formula	space group	functional	single-crystal elastic constant C11 [GPa]
BaZnBiSb	I4/mmm	ML-r2SCAN+rVV10	83
HfRhZn₂	P-3m1	ML-r²SCAN	237
TlCr3Se5	C2/m	ML-r²SCAN	80
CaTc₂In₉	P6/mmm	ML-r²SCAN	111
CuOsSe₄	C2/m	ML-r2SCAN+rVV10	108
Ba2Zn5Cu3Ge4Ru2Rh2	Aea2	ML-r²SCAN	172
PrCu₂Sb₂	I4/mmm	ML-r²SCAN	122
Y₇Zr₁₇Cu₉Au₇	P-1	ML-r²SCAN	153
Ni₃RuGe₄	Fm-3m	ML-r²SCAN	238
Ni₃RhZn	P2₁/m	ML-r²SCAN	326
Sc5Si2	C2/c	ML-r²SCAN	140
In2AgSb3Te8	I4/mmm	ML-r2SCAN+rVV10	71
Ba2PdPb	P21/m	ML-r²SCAN	40
Hf₃Ni₄Sb₄	I-42m	ML-r²SCAN	220
TbTiCo₁₆Mo₁₂	P4/mmm	ML-r²SCAN	353
CsY₂Ag₃Te₅	Cmcm	ML-r2SCAN+rVV10	67
La₉ZnBi₄P₃S₃	P-43m	ML-r2SCAN+rVV10	121
PdCu₃Zn₄	P4/mmm	ML-r²SCAN	170
SnSb₂O₆(OH)₂	C2/m	ML-r2SCAN+rVV10	181
Mg5Cu4Sn	P4322	ML-r²SCAN	101
ordered Ta₀.₂₅Nb₀.₇₅V₂	P3m1	ML-r²SCAN	266
Cu₅Ta₄Pd	P4/mmm	ML-r²SCAN	224
LaSmAs₂O₆	Pnma	ML-r2SCAN+U	135
Ba₃NdSe₅	P6₃/mcm	ML-r2SCAN+rVV10	78